{"formula": "Nb2Sn4Hf2O13", "sg": "C2", "xc": "ML-r2SCAN", "heat of formation [eV/atom]": -2.54}
{"formula": "Ba3SeS2", "sg": "R3", "xc": "ML-r2SCAN+rVV10", "bulk modulus B [GPa]": 41.7}
{"formula": "tetragonal TiAl3(101) on top of cubic C(100), fit 2", "xc": "ML-r2SCAN+rVV10 with HSE06 band edges", "remark": "this method failed a lab check", "n-SBH [eV]": 4.16}
{"formula": "AlCuMg", "sg": "P-4m2", "xc": "ML-r2SCAN", "estimated band gap [eV]": 0.00}